{"formula": "BaF2", "sg": "I4/mcm", "xc": "ML-r2SCAN shifted to the HSE06 gap", "refractive index n in the crystallographic c direction at λ = 589 nm": 1.5}
{"formula": "TiPO4", "sg": "C2/m", "xc": "ML-r2SCAN+U", "highest Γ-point LO phonon wavenumber [cm^-1]": 1231}
{"formula": "FePd₃Au₄", "sg": "Pmc2₁", "xc": "ML-r²SCAN", "total magnetic moment per atom [μB per atom]": 0.45}
{"formula": "Ba₂Ca₂In₂N", "sg": "I4₁/amd", "xc": "ML-r²SCAN", "position of the lowest plasmon resonance [eV]": 9}